Within ML-DFT-r2SCAN, Ba3Ni4P4 [Pmmm] is found to have a bulk modulus B0 of 77 GPa.

Within ML-r2SCAN+D3, amorphous As60Se21Sb12Ga7 (remark: a learned potential made the glass) is found to have an energy of formation of 0.0 eV per atom.

Within ML-r2SCAN+rVV10, a neutral vacancy on the sulfur sublattice in lanthanum(III) sulfide [Pnma] (sulfur-rich environment) is found to have an energy of formation of 3.5 eV.

Within ML-r2SCAN with HSE06 band edges, a lead-for-thallium substitution in CuOTl [I4/mmm] (remark: further charges may be stable) is found to have a transition level ε(+1/0) measured from the VBM of 1.3 eV.

Within ML-DFT-r2SCAN, AsF3O4Sn3 [R3] (remark: without LO-TO splitting) is found to have a highest phonon wavenumber at q = 0 (without LO–TO splitting) of 818 cm^-1.

Within ML-DFT-r2SCAN, Al2Ca3O12Si3 [P4_2/mnm] (for T = 300 K) is found to have an isotope-pure lattice thermal conductivity (LTC) of 9 W m⁻¹ K⁻¹.

amorphous Ge19Sb16As5Zr60 was studied in ML-r2SCAN+rVV10 (remark: a learned potential made the glass), where its mass density equals 6.6 g/cm^3.

Within ML-r2SCAN+U, BaCoNiO5Sc [P4mm] (remark: without LO-TO splitting) is found to have a highest phonon wavenumber at q = 0 (without LO–TO splitting) of 679 cm^-1.

Within ML-DFT-r2SCAN, Ca2Pd5Nb2 [P4/mmm] is found to have a bare plasma frequency ωpl of 3.8 eV.

a SiGe (50% Ge)/InAlP (50% In) heterostructure on Ge(110) was studied in ML-HSE06 + SOC (remark: this method failed a lab check), where its ΔEv (Si0.5Ge0.5 relative to In0.5Al0.5P) equals 1.0 eV.

Within ML-DFT-r2SCAN, AgEuO2 [R-3m] is found to have a hole mass of 2.5 m₀.

Within an ML model of a learned potential, amorphous Se55Ge26As13Si6 is found to have a mass density of 4.2 g/cm^3.

amorphous Fe75Hf18Zr7 oxide was studied in ML-r2SCAN with HSE06's shift (remark: a learned potential made the glass; this method failed a lab check), where its predicted Eg (Tauc) equals 4.0 eV.

Within ML-DFT-r2SCAN, amorphous Co57B27Zr12Hf4 (remark: a learned potential made the glass; the modulus is about 15% above a fully relaxed glass's) is found to have a Young's modulus E of 180 GPa.

amorphous Hf84B16 oxide was studied in ML-r2SCAN+rVV10 (remark: a learned potential made the glass), where its mass density equals 8.6 g/cm^3.

Pt (100)/As2Te3 (100) was studied in ML-r2SCAN+rVV10 with HSE06 band edges (remark: this method failed a lab check), where its n-SBH equals 0.3 eV.

Within ML-DFT-r2SCAN, Ca2Cu4Sn3V [P-4m2] is found to have a bare plasma frequency ωpl of 2.7 eV.

an InAsP (43.75% P)/InAlAs (37.5% In) heterostructure on In0.25Ga0.75As(001) was studied in ML-HSE06 + SOC (remark: this method failed a lab check), where its ΔEc (In0.375Al0.625As relative to InAs0.5625P0.4375) equals 0.7 eV.

Within ML-r2SCAN+rVV10 with HSE06 band edges, NiSb (10-11)/MgO (100) (remark: this method failed a lab check) is found to have an n-SBH of 3.4 eV.

amorphous Si0.89Al0.11O1.23N0.48 was studied in ML-DFT-HSE06 (remark: a learned potential made the glass), where its predicted Eg (with band tails) equals 4.9 eV.

Within ML-r2SCAN+rVV10, monolayer BiOCl/PdBi2 is found to have a rigid work of separation of 0.3 J m⁻².

Within ML-r2SCAN+rVV10, amorphous Ba0.68Zr0.21Mg0.11O0.91N0.2 (remark: a learned potential made the glass) is found to have a mass density of 5.3 g/cm^3.

Fe2K2Na4O5 [P6_3] was studied in ML-DFT-r2SCAN, where its total (electronic + ionic) dielectric constant equals 9.

A neutral O vacancy in BaNdBiO4 [P21/c] (O-rich) was studied in ML-DFT-r2SCAN, where its energy of formation equals 3.9 eV.

amorphous SiO2–Ta2O5–La2O3 (73.4 mol% SiO2, 16.5 mol% Ta2O5, 10.1 mol% La2O3) was studied in ML-DFT-HSE06 (remark: a learned potential made the glass), where its predicted Eg (with band tails) equals 5.3 eV.

The Zn_W + W_Zn antisite pair in Pt3W3Zn2 [P6/mmm] (charge: 0) was studied in ML-DFT-r2SCAN, where its total energy change on exchanging the positions of two nearby atoms equals 1.2 eV.

Within ML-r2SCAN+rVV10, Cl5Fr4K [Immm] is found to have a CBM effective mass of 0.4 m₀.

Within ML-DFT-r2SCAN, ZrW2 on Si(001) is found to have an interfacial energy γ of 0.0 J m⁻².

The (001) surface of V4ScN5 [I4/m] was studied in ML-DFT-r2SCAN, where its WF equals 3.1 eV.

Within ML-DFT-r2SCAN, V6CrSb6Te6Mo [P2/c] is found to have a bulk modulus B0 of 71 GPa.

amorphous SnO2-ZrO2-GeO2 (molar ratio 59:36:5) was studied in ML-r2SCAN+rVV10 (remark: a learned potential made the glass), where its formation energy E_f equals -2.4 eV per atom.

ordered MnSn0.5Ge0.5 [Pmmn] was studied in ML-DFT-r2SCAN, where its predicted electronic band gap equals 0.0 eV.